Machine-learning estimates, not calculations

- Pm-3m YMg(100) on a Pm-3m LaAlO3(100) substrate: surrogate r2SCAN+rVV10 (remark: this method failed a lab check: work of separation) work of separation (WoS) 3.19 J/m²
- CuAu(101) on LaInO3(010) (orthorhombic perovskite structure): surrogate r2SCAN+rVV10 (remark: this method failed a lab check: a work of adhesion's change between two substrates) interfacial cleavage energy 1.67 J/m²
- R3m BaTiO3(11-20) on a Pnma MoO3(100) substrate: surrogate r2SCAN+rVV10 work of separation (WoS) 0.37 J/m²
- Pt(111) on an anti-rutile-structured Ti2N(110) substrate: surrogate r2SCAN+rVV10 (remark: this method has passed no lab check, and failed one on pairs that react) interfacial cleavage energy 4.89 J/m²
- Fm-3m LaS(100) on an I4/m Ti5Te4(110) substrate: surrogate r2SCAN+rVV10 work of separation (WoS) 0.82 J/m²
- I4/mmm In(001) on a P4/nmm SnO(001) substrate: surrogate r2SCAN+rVV10 (remark: this method failed a lab check: work of separation) work of separation (WoS) 0.36 J/m²
- Ni(001) on Si-ended Mo3Si(110) (A15 structure): surrogate r2SCAN+rVV10 (remark: this method has passed no lab check, and failed one on pairs that react) interfacial cleavage energy 4.26 J/m²
- P-3m1 PtTe2(0001) on a F-43m CdSe(110) substrate: surrogate r2SCAN+rVV10 (remark: this method failed a lab check: work of separation) work of separation (WoS) 0.3 J/m²
- Pca21 HfO2(210) on a P63/mmc K3P(10-10) substrate: surrogate r2SCAN+rVV10 work of separation (WoS) 1.08 J/m²
- Im-3m Li(100) on a Pmmn TaNi3(010) substrate: surrogate r2SCAN+rVV10 work of separation (WoS) 2.72 J/m²
- Cmcm Sr3Sn2O7(100) on an I-42m Cu2CdSnS4(001) substrate: surrogate r2SCAN+rVV10 work of separation (WoS) 0.75 J/m²
- P63/mmc Ti2GaC(0001) on a Fm-3m Ag(100) substrate: surrogate r2SCAN+rVV10 work of separation (WoS) 3.31 J/m²
- P63/mmc Zr3Al3C5(0001) on a Fd-3m LaNi2(111) substrate: surrogate r2SCAN+rVV10 work of separation (WoS) 2.34 J/m²
- Pm-3m Cu3Au(111) on a Fm-3m PbSe(111) substrate: surrogate r2SCAN+rVV10 (remark: this method failed a lab check: work of separation) work of separation (WoS) 0.74 J/m²
- P41212 SiO2(100) on R-3c AlF3(11-20): surrogate r2SCAN+rVV10 work of separation (WoS) 2.04 J/m²
- Cmcm CaAg(001) on a Fm-3m Ag(100) substrate: surrogate r2SCAN+rVV10 work of separation (WoS) 1.95 J/m²
- Pm-3m LiTl(110) on a P212121 Ag2GeO3(001) substrate: surrogate r2SCAN+rVV10 (remark: this method failed a lab check: work of separation) work of separation (WoS) 2.09 J/m²
- Tl(0001) on a GeO2(100) (rutile type) substrate: surrogate r2SCAN+rVV10 (remark: this method failed a lab check: a work of adhesion's change between two substrates) interfacial cleavage energy 0.58 J/m²
- Fd-3m LuRh2(100) on a Pm-3m YZn(110) substrate: surrogate r2SCAN+rVV10 work of separation (WoS) 3.62 J/m²
- Fm-3m ThO2(110) on a Pnma GeSe(001) substrate: surrogate r2SCAN+rVV10 work of separation (WoS) 0.85 J/m²
- Fm-3m ScSb(100) on a R-3m PdCoO2(01-12) substrate: surrogate r2SCAN+rVV10 work of separation (WoS) 2.05 J/m²
- P42/mnm RuIn3(101) on a Fd-3m C(110) substrate: surrogate r2SCAN+rVV10 work of separation (WoS) 2.85 J/m²
- Ni(001) on a ζ-Fe2N-structured Mo2C(110) substrate: surrogate r2SCAN+rVV10 (remark: this method has passed no lab check, and failed one on pairs that react) interfacial cleavage energy 4.23 J/m²
- P63/mmc V2AlC(0001) on P-6m2 TaN(10-10): surrogate r2SCAN+rVV10 work of separation (WoS) 4.62 J/m²
- Fm-3m Na2S(110) on a R-3m KErTe2(10-14) substrate: surrogate r2SCAN+rVV10 work of separation (WoS) 0.61 J/m²
- I4/mmm MoSi2(110) on R-3c LaAlO3(01-12): surrogate r2SCAN+rVV10 (remark: this method failed a lab check: work of separation) work of separation (WoS) 1.47 J/m²
- Fm-3m HfB12(100) on F-43m BN(110): surrogate r2SCAN+rVV10 (remark: this method failed a lab check: work of separation) work of separation (WoS) 2.24 J/m²
- Li(110) on an orthorhombic perovskite-structured LaInO3(100) substrate: surrogate r2SCAN+rVV10 (remark: this method failed a lab check: a work of adhesion's change between two substrates) interfacial cleavage energy 1.97 J/m²
- P6/mmm YGa2(0001) on an I4/mmm PbF4(001) substrate: surrogate r2SCAN+rVV10 (remark: this method failed a lab check: work of separation) work of separation (WoS) 9.33 J/m²
- Pnnm NiSb2(010) on a Pnnm CuSe2(001) substrate: surrogate r2SCAN+rVV10 work of separation (WoS) 0.81 J/m²
- R-3m PtCoO2(0001) on a Pnma Ni2Si(100) substrate: surrogate r2SCAN+rVV10 work of separation (WoS) 5.33 J/m²
- CuAu(101) on a delafossite-structured PdCoO2(01−11) substrate: surrogate r2SCAN+rVV10 (remark: this method has passed no lab check, and failed one on pairs that react) interfacial cleavage energy 1.77 J/m²